Estimated by a model fitted to DFT

Formula & Space group & Case & Theory & Result \\
\hline
diamond cubic Si & Fd-3m & Al on Si's site next to interstitial Cl & estimated HSE06 & E_bind (isolated defects minus complex) for (Al_Si–Clᵢ)× from Al_Si′ + Clᵢ• 1 eV \\
wurtzite GaN & - & vanadium at an interstitial site adjacent to yttrium on the gallium site & estimated HSE06 & E_bind (isolated defects minus complex) for (Y_Ga–vanadiumᵢ)•• from Y_Ga× + vanadiumᵢ•• 0.27 eV \\